Values estimated by a neural network for known or invented materials

| Compound | Symmetry | Method | Static ε_r |
|---|---|---|---|
| CrF2P3O10·2H2O | No. 13 | ML-r²SCAN+U+rVV10 and HSE06 | 4.68 |